Estimated by a model fitted to DFT

LaPd3(111) (Pm-3m) deposited on TiSe2(0001) (P-3m1) by ML-predicted r2SCAN+rVV10 → work of separation W_sep 1.65 J/m²
Ca3SnO(110) (Pm-3m) deposited on Li2AgSb(110) (F-43m) by ML-predicted r2SCAN+rVV10 → work of separation W_sep 1.03 J/m²
TaSi2(10-10) (P6422) deposited on ZrRu(100) (Pm-3m) by ML-predicted r2SCAN+rVV10 → work of separation W_sep 5.14 J/m²
P63/mcm Hf5Si3(10-10) on P21/c Ca3WO6(001) by ML-predicted r2SCAN+rVV10 (remark: this method failed a lab check: work of separation) → work of separation W_sep 2.08 J/m²
AlF3(10-14) (R-3c) deposited on BeS(110) (F-43m) by ML-predicted r2SCAN+rVV10 → work of separation W_sep 1.11 J/m²
Fm-3m TaN(100) on Fm-3m TbN(100) by ML-predicted r2SCAN+rVV10 (remark: this method failed a lab check: work of separation) → work of separation W_sep 2.15 J/m²
Pm-3m VRh3(111) on P63/mmc Ti3AlC2(0001) by ML-predicted r2SCAN+rVV10 → work of separation W_sep 5.29 J/m²
TiGa3(112) (I4/mmm) deposited on GdScO3(110) (Pnma) by ML-predicted r2SCAN+rVV10 (remark: this method failed a lab check: work of separation) → work of separation W_sep 1.64 J/m²
PrCd(111) (Pm-3m) deposited on Ni3S2(10-11) (R32) by ML-predicted r2SCAN+rVV10 → work of separation W_sep 2.52 J/m²
Pt3Ge2(100) (Pnma) deposited on RbLuO2(10-14) (R-3m) by ML-predicted r2SCAN+rVV10 (remark: this method failed a lab check: work of separation) → work of separation W_sep 1.45 J/m²
Os(0001) (P63/mmc) deposited on CrGeTe3(0001) (R-3) by ML-predicted r2SCAN+rVV10 (remark: this method failed a lab check: work of separation) → work of separation W_sep 1.09 J/m²
Nb(110) (Im-3m) deposited on PbTi3O7(100) (P21/m) by ML-predicted r2SCAN+rVV10 (remark: this method failed a lab check: work of separation) → work of separation W_sep 1.99 J/m²
Fm-3m ScSb(100) on P-3m1 SrMg2Bi2(0001) by ML-predicted r2SCAN+rVV10 (remark: this method failed a lab check: work of separation) → work of separation W_sep 0.85 J/m²
ZrPtGe(001) (Pnma) deposited on SnO(001) (P4/nmm) by ML-predicted r2SCAN+rVV10 (remark: this method failed a lab check: work of separation) → work of separation W_sep 1.23 J/m²
ZrH2(101) (I4/mmm) deposited on V3B4(001) (Immm) by ML-predicted r2SCAN+rVV10 → work of separation W_sep 3.73 J/m²
Li(110) (Im-3m) deposited on CuScO2(10-10) (P63/mmc) by ML-predicted r2SCAN+rVV10 (remark: this method failed a lab check: work of separation) → work of separation W_sep 1.18 J/m²
BaO(100) (Fm-3m) deposited on SrHfO3(001) (Pnma) by ML-predicted r2SCAN+rVV10 → work of separation W_sep 0.63 J/m²
MnO2(100) (P42/mnm) deposited on CuPN2(101) (I-42d) by ML-predicted r2SCAN+rVV10 → work of separation W_sep 1.62 J/m²
GeTe(11-20) (R3m) deposited on CuInO2(01-12) (R-3m) by ML-predicted r2SCAN+rVV10 → work of separation W_sep 0.77 J/m²
P21/m MoTe2(001) on P63/mcm Hf5Ge3(10-11) by ML-predicted r2SCAN+rVV10 → work of separation W_sep 1.56 J/m²
Hf3Al3C5(0001) (P63/mmc) deposited on Ni3Ge(111) (Pm-3m) by ML-predicted r2SCAN+rVV10 → work of separation W_sep 3.7 J/m²
Ti2GaC(0001) (P63/mmc) deposited on Ta2GaC(0001) (P63/mmc) by ML-predicted r2SCAN+rVV10 → work of separation W_sep 5.58 J/m²
RbLaS2(10-11) (R-3m) deposited on CaMg2As2(0001) (P-3m1) by ML-predicted r2SCAN+rVV10 → work of separation W_sep 0.51 J/m²
Ca(110) (Fm-3m) deposited on YB2(10-11) (P6/mmm) by ML-predicted r2SCAN+rVV10 → work of separation W_sep 1.69 J/m²